Estimated by a model fitted to DFT

When Zr-site Y neighboring Hf-site Be in HfZrO4 (hafnium zirconate) in #7 (atomically ordered alloy) is calculated with ML-HSE06, the binding energy (positive if they attract) (Be_Hf(-2) + Y_Zr(-1) → Be_Hf–Y_Zr(-3)) is -0.02 eV.
We ran surrogate HSE06 on migration of the As_Zn–V_Zn pair in zinc-blende ZnS (charge state -1) and found that its migration barrier is 1.9 eV.
We ran ML-estimated HSE06 on Zn-site Zr neighboring Zn-site Ga in ZnO (zinc monoxide) and found that its binding energy (positive if they attract) (between neutral defects) is -0.87 eV.
When interstitial N neighboring Ge-site La in alpha-quartz germanium(IV) oxide in #152 is calculated with ML-estimated HSE06 (remark: shallow levels aren't counted), the transition level above valence band (0/-1) is 3.67 eV.
We ran ML-HSE06 on Si-site Zr neighboring Si-site Be in β-trisilicon tetranitride (remark: shallow levels aren't counted) and found that its transition level above valence band (0/-1) is 0.87 eV.
We ran ML-HSE06 on P on O's site next to Zr on Si's site in alpha-quartz SiO2 in P3221 and found that its binding energy (positive if they attract) (between neutral defects) is 0.33 eV.
We ran ML-predicted HSE06 on Ga-site Mo neighboring Ga-site Mo in β-gallium sesquioxide and found that its binding energy (positive if they attract) (between neutral defects) is 0.19 eV.
When Ca on W's site next to Cl on Se's site in 2H-WSe2 in P63/mmc is calculated with ML-predicted HSE06 (remark: shallow levels aren't counted), the transition level below conduction band (0/-1) is 1.08 eV.
We ran surrogate HSE06 on Cd-site Sc neighboring Te-site I in CdTe (cadmium(II) telluride) and found that its binding energy (positive if they attract) (I_Te(+1) + Sc_Cd(+1) → I_Te–Sc_Cd(+2)) is -0.28 eV.
When Pd_i migration in rutile tin(IV) oxide (charge state +1) is calculated with surrogate r²SCAN, the migration barrier is 0.32 eV.
When Co_i migration in tetragonal tin(II) oxide (charge state +1) is calculated with estimated HSE06, the migration barrier is 0.68 eV.
We ran ML-estimated r²SCAN on Mn_i migration in Si (elemental silicon) (charge state +2) and found that its migration barrier is 0.84 eV.
When N-site Ga neighboring antisite B on the N sublattice in hexagonal boron nitride is calculated with surrogate HSE06, the binding energy (positive if they attract) (B_N(0) + Ga_N(0) → B_N–Ga_N(0)) is 2.01 eV.
We ran estimated HSE06 on W on In's site next to Zr on Ga's site in InGaZnO4 in P2/m (an ordered alloy) (remark: shallow levels aren't counted) and found that its transition level above valence band (+4/+3) is 1.82 eV.
We ran estimated HSE06 on Na on Al's site next to Sc on Al's site in α-Al2O3 in R-3c (remark: shallow levels aren't counted) and found that its transition level above valence band (-1/-2) is 1.64 eV.
We ran surrogate r²SCAN on N migration by the vacancy mechanism in In2O3 in Ia-3 (bixbyite, on O's site, paired with a vacancy of O, charge +3) and found that its migration barrier is 1.37 eV.